Note: every value here is a machine-learned estimate of the named method's result; none was calculated or measured. Some random noise has been added.

This section concerns Nb(110) on Ti2N(111) (anti-rutile structure) with 7.8e14 Zr atoms per square centimetre between them (remark: this method has passed no lab check, and failed one on pairs that react), whose relaxed separation work (lower of the values for leaving the impurity on the film or on the substrate) in ML-predicted r2SCAN+rVV10 is 2.8 J/m².
The table lists the ML-predicted HSE06 incremental binding energy (separate cluster and interstitial minus the combined complex, all neutral) for an interstitial Nb atom trapped by a complex of one vacancy and two N on adjoining lattice sites in germanium as 4.49 eV.
The ML-predicted HSE06 number for the pair binding energy of the nearest-neighbour configuration of Te occupying one As site and substitutional Co on the In site in In0.5Ga0.5As, with In and Ga in alternate (001) planes (the real alloy is mostly random) (remark: all defects neutral) is 0.5 eV.
As for a single Nb atom replacing Si next to interstitial N in Si, the neutral-pair binding energy (positive when the pair is more stable than its separate neutral parts) with ML-predicted HSE06 comes out at 2.6 eV.
For reference, the ML-predicted HSE06 pair dissociation energy (energy needed to split the neutral pair into isolated neutral defects) for Sr occupying one Si site and substitutional Br on the Ge site side by side in SiGe is about 3.4 eV.
Going by ML-predicted HSE06, the neutral-pair binding energy for substitutional Be on the Ge site and a single Cr interstitial side by side in Ge should be 1.95 eV.
For reference, the ML-predicted HSE06 neutral complex binding energy for a defect pair in SiGe (F-43m) with the vanadium interstitial next to Re at a site normally held by Ge is 2.4 eV.
The association energy (energy released on pairing, with all species neutral) that ML-predicted HSE06 assigns to an extra H atom between lattice sites immediately neighbouring a single La atom replacing Si in SiGe, ordered as zinc blende (the real alloy is random) is about 2.4 eV.
Modelling a single Zn atom replacing Si at the Pt3Si/SiGe(001) interface (remark: an idealized interface) with ML-predicted r2SCAN, one finds that the interface segregation energy (referenced to the dopant inside the semiconductor, negative if the best interface site attracts it) is -0.7 eV.
[ML-predicted HSE06] The stepwise interstitial binding energy for a vacancy decorated with three P on adjacent substitutional sites in silicon with a single vanadium interstitial attached (remark: all defects neutral) is 2.6 eV.
The entry for the V_O defect with substitutional Bi on the Be site as its nearest neighbour in BeO (remark: all defects neutral) records the ML-predicted HSE06 binding energy as about 3.6 eV.
If ML-predicted r2SCAN is used for the Ti interstitial at the boundary between Si(111) and a film of Au (remark: an idealized interface), the resulting dopant segregation energy (best interface site relative to the semiconductor interior, negative if the interface is preferred) is -1.7 eV.
ML-predicted r2SCAN relaxed separation work (lower of the values for leaving the impurity on the film or on the substrate) for Ni(001) on rock salt-type SrO(001) with 5.7 atoms of O per square nanometre between them (remark: not checked against measurements): about 0.2 J/m2.
As for one Be atom in place of a host Si atom placed at the ScPd2Ga-on-Si(001) interface (remark: an idealized interface), the bulk-to-interface transfer energy (dopant energy at the best interface site minus that in the semiconductor) with ML-predicted r2SCAN comes out at -1.6 eV.
This section concerns the TiSi2 (C54)/SiGe(110) interface with the Zn_Si substitutional defect (remark: an idealized interface), whose interfacial segregation energy in ML-predicted r2SCAN is about -0.9 eV.
